Estimates, from a fitted model

For each compound: ML-estimated energy gap [eV]; ML-estimated heat of formation [eV per atom]
Sr3TlS4, 2.74, -1.9
Tl2InBTe4, 0.93, -0.25
Mg2LaFeSe5, 0.85, -1.4
Ru<sub>0.5</sub>Ir<sub>0.5</sub>Se<sub>2</sub> (No. 205), 0.72, -0.49
CsDyMgSe3, 2.81, -1.8
SiB<sub>3</sub>H<sub>9</sub>Cl, 6.79, -0.20
ZnI1.99Br0.01, 4.47, -0.76
K<sub>2</sub>TeCl<sub>4</sub>, 2.57, -1.5
Fe<sub>3</sub>CeN<sub>4</sub>, 0.53, -0.70
Na2ZnGe3Te8, 1.06, -0.38
Zn3S4, 2.24, -0.79
FeAg<sub>0.95</sub>Cu<sub>0.05</sub>S<sub>2</sub>, 0.78, -0.40
La<sub>3</sub>InGe<sub>0.125</sub>Zr<sub>0.375</sub>S<sub>7</sub>, 2.31, -2.0
MoCl<sub>6</sub> (No. 62), 2.14, -0.9
CrSI, 1.23, -0.75
ZnNdKTe<sub>3</sub>, 1.73, -1.2
RbInTe2, 1.88, -0.8
Cs<sub>2</sub>Sn<sub>0.9</sub>Te<sub>0.1</sub>Cl<sub>6</sub>, 3.87, -1.7
KSi<sub>2</sub>P<sub>2.2</sub>N<sub>0.8</sub>, 1.84, -0.58
Pb0.4Ba0.6S (Fm-3m), 1.94, -1.6
Al<sub>0.9</sub>Zn<sub>0.1</sub>Sb<sub>0.9</sub>Te<sub>0.1</sub>, 1.52, -0.30
La<sub>1.94</sub>Er<sub>0.06</sub>MnSe<sub>2</sub>O<sub>2</sub>, 1.61, -2.7
SrHgSiSe4, 2.59, -1.0
RuSb<sub>1.8</sub>Ge<sub>0.2</sub>, 0.29, -0.23